{"compound": "SnLa₁₂Ge₅", "space_group": "Immm", "method": "ML-DFT (r2SCAN)", "estimated E_g [eV]": 0.00}
{"compound": "a-Sc₀.₉Hf₀.₁O₁.₅₅/monolayer molybdenum diselenide", "method": "ML-r²SCAN with hybrid band edges", "remark": "a learned potential made the glass; this method failed a lab check", "band offset CBM(insulator) − CBM(semiconductor) [eV]": 2.34}
{"compound": "Si₄₉Se₅₁ glass (at.%)", "method": "ML-r²SCAN+D3", "remark": "a learned potential made the glass", "form. energy [eV/atom]": -0.29}
{"compound": "Ru2Ga2P", "space_group": "Pm", "method": "ML-DFT (r2SCAN)", "free-carrier plasma frequency [eV]": 3.37}
{"compound": "IrMn₂(1 1 1) surface", "space_group": "Cmcm", "method": "ML-DFT (r2SCAN)", "electron work function [eV]": 4.15}
{"compound": "Ga₀.₈₁₂₅In₀.₁₈₇₅As–In₀.₅Al₀.₅As₀.₇₅P₀.₂₅ heterointerface, coherently strained to (001)-oriented GaAs", "method": "ML-HSE06+SOC", "remark": "this method failed a lab check", "band offset CBM(second layer) − CBM(first layer) [eV]": 0.40}
{"compound": "Ni₂₀In₂Al₃Sr₁₅", "space_group": "C2/m", "method": "ML-DFT (r2SCAN)", "estimated E_g [eV]": 0.00}
{"compound": "Ru2Si on AlN(000-1)", "method": "ML-r²SCAN with HSE06 band edges", "remark": "this method failed a lab check", "n-type barrier height [eV]": 2.51}
{"compound": "film of B1 neodymium monosulfide (100) on orthorhombic barium zinc fluoride (010)", "method": "ML-r²SCAN+rVV10 with HSE06 band edges", "remark": "this method failed a lab check; 4f levels left out", "n-type barrier height [eV]": 0.23}
{"compound": "Pb₀.₅Sr₀.₅ZrO₃–bismuth indate heterointerface, coherently strained to (001)-oriented KTa₀.₇₅Nb₀.₂₅O₃", "method": "an ML model of a dielectric-dependent hybrid+SOC", "remark": "this method failed a lab check", "band offset CBM(second layer) − CBM(first layer) [eV]": -0.63}
{"compound": "Ga₅Zr₄(1 1 2) surface", "space_group": "I4/mmm", "method": "ML-DFT (r2SCAN)", "electron work function [eV]": 3.96}
{"compound": "Y6SbAsS5", "space_group": "Cmcm", "method": "ML-DFT (r2SCAN)", "estimated E_g [eV]": 0.00}
{"compound": "RbAsO2", "space_group": "C2/c", "system": "(010) surface", "method": "ML-r²SCAN+rVV10", "IP [eV]": 4.40}
{"compound": "Mo₂B₇", "space_group": "Pbam", "system": "B and Mo on each other's sites, charge: 0", "method": "ML-DFT (r2SCAN)", "energy cost of swapping two nearby atoms [eV]": 5.66}
{"compound": "amorphous SiO₂–HfO₂ dielectric stack incorporating a layer of In–Y–O with cation fractions of 50% In and 50% Y", "method": "ML-DFT (r2SCAN)", "remark": "a learned potential made the glass; this method failed a lab check; the HfO2 is largely crystalline", "threshold-voltage change (ΔV_TH) [V]": -0.263}
{"compound": "amorphous SiO₂/HfO₂ with a dipole layer of B oxide", "method": "ML-DFT (r2SCAN)", "remark": "a learned potential made the glass; this method failed a lab check; the HfO2 is largely crystalline", "threshold-voltage change (ΔV_TH) [V]": -0.140}
{"compound": "Zn₄Pd₄Y₃", "space_group": "Immm", "system": "neutral vacancy on the palladium sublattice, Pd-rich conditions", "method": "ML-DFT (r2SCAN)", "formation energy [eV]": 1.75}
{"compound": "Cu₂Mg₂Sr₃As₄", "space_group": "P-3m1", "system": "chromium incorporated on the magnesium sublattice", "method": "ML-hybrid DFT (HSE06)", "remark": "further charges may be stable", "(-1/0) charge transition level above the VBM [eV]": 0.33}
{"compound": "AlRhCa₂O₅", "space_group": "Fmm2", "system": "neutral vacancy on the aluminum sublattice, Al-rich conditions", "method": "ML-r²SCAN+U", "formation energy [eV]": 8.08}
{"compound": "Ni₁₂MnTe₃", "space_group": "P4/mmm", "method": "ML-DFT (r2SCAN)", "free-carrier plasma frequency [eV]": 2.74}
{"compound": "BeSi₄O₈H₂(1 0 0) surface", "space_group": "P2₁", "method": "ML-DFT (r2SCAN)", "IP [eV]": 7.44}
{"compound": "Bi₂Mg₁₅Te₄Se₁₄(1 0 -1) surface", "space_group": "P-1", "method": "ML-r²SCAN+rVV10", "specific surface energy [J/m²]": 0.47}
{"compound": "NbS₂(1 0 0) surface", "space_group": "C2/m", "method": "ML-r²SCAN+U+rVV10", "specific surface energy [J/m²]": 0.24}
{"compound": "AcLaSe₂O₈", "space_group": "I-4m2", "method": "ML-r²SCAN+U", "hole effective mass m_h* [mₑ]": 3.4}